Neural-network predictions for possibly hypothetical materials (not calculations)

ML-r2SCAN run on Sr2CdSb2 (P21/m) finished: electronic permittivity by r2SCAN = 10
ML-r2SCAN run on Sn2SeS3 (Cm) finished: electronic permittivity by r2SCAN = 7.2
ML-HSE06, on the structure from r2SCAN+U run on Rh11VO18 (P3) finished: electronic permittivity = 9
ML-r2SCAN run on BaNb(BO3)2 (R-3) finished: electronic permittivity = 3.9
ML-HSE06 run on NiCrO3 (P-1) finished: electronic permittivity = 6.9
ML-r2SCAN+U and HSE06 run on MoSnO4 (P21) finished: electronic permittivity = 6.2
ML-HSE06 run on MgCa8As6 (R-3) finished: electronic permittivity = 7.0
ML-HSE06 run on BaAg2SiS4 (Cccm) finished: electronic permittivity = 5.3
ML-r2SCAN run on SrCaCdO3 (Cm) finished: electronic permittivity = 3.9
ML-r2SCAN and HSE06 run on Cu4ZnCoGe2S8 (Amm2) finished: electronic permittivity = 7.4
ML-r2SCAN run on SrCaFe4O8 (Pm) finished: electronic permittivity by r2SCAN = 4.5
ML-r2SCANh run on LiTa3O8 (P21/c) finished: electronic permittivity = 4.4
ML-HSE06 run on EuMnTaN3 (Cc) finished: electronic permittivity = 9
ML-HSE06 run on K2Ac2Te3Se (R-3m) finished: electronic permittivity = 5.2
ML-r2SCANh run on Ba2MgSeO6 (P63cm) finished: electronic permittivity = 3.5
ML-r2SCAN run on LuCuZnSe3 (R3m) finished: electronic permittivity by r2SCAN = 7.7